Estimates, from a fitted model

Columns: ML-estimated highest optical phonon frequency [cm-1]; ML-estimated thermal conductivity k [W/(m K)]; ML-estimated formation enthalpy [eV/atom]; ML-estimated Young's modulus [GPa]
La2ZnSnTe6: 190 0.71 -1.1 48.1
GdZnGe: 240 6.5 -0.71 124
Nd2MgSnO6 [P2_1/c]: 670 3.64 -3.1 198
Lu7Cu2Te2 [Imm2]: 170 7.1 -0.67 85
AgNi2Bi2: 220 17.7 0.01 71
LiCoAs: 370 10.3 -0.49 91
Fe0.69In0.23O: 580 5.3 -1.6 144
Ba2CoSO6: 1000 2.19 -2.4 93
Li2Mg(WO4)2 [P-1]: 910 2.49 -2.5 133
NaFeSb: 250 4.21 -0.25 58
Zn0.49Fe0.51S: 360 4.62 -0.77 76
MgH(SeO4)2 [P2_1/c]: 1700 2.24 -1.2 58
Cs3CoO8: 980 1.08 -1.1 26.0
CsAlSO: 810 1.38 -2.2 45.9
Sb8Te3O9 [P-1]: 560 1.62 -1.1 51
AgRb2ClO5: 970 0.74 -0.8 25.6